{"compound": "LiGeSeS", "space_group": "P-1", "method": "ML-r2SCAN meta-GGA", "average LTC at 300 K excluding isotope scattering, from r2SCAN Boltzmann transport calculations [W/m-K]": 2.30}